# Estimates from a network trained on simulations for known or invented materials

ML-DFT (r2SCAN) gives Ga4Zr3O12 (C2/m) a shear modulus of 71 GPa.
ML-r2SCAN+U predicts that In2TiCdCu2O6 (Pm) has a shear modulus of 34.9 GPa.
ML-DFT (r2SCAN) predicts that ZnTaTiC (P-6m2) has a shear modulus of 93 GPa.
ML-DFT (r2SCAN) gives InH13C10N (P-1) a shear modulus of 4.9 GPa.
ML-DFT (r2SCAN) gives Al2Au4TiSc (P4/mmm) a shear modulus of 27.9 GPa.
ML-r2SCAN+rVV10 predicts that Lu4HW2N2 (P3) has a shear modulus of 88 GPa.
ML-DFT (r2SCAN) predicts that Mg2SrBaSi2 (P4mm) has a shear modulus of 29.8 GPa.
ML-r2SCAN+rVV10 gives GaSrCa (I4mm) a shear modulus of 17.8 GPa.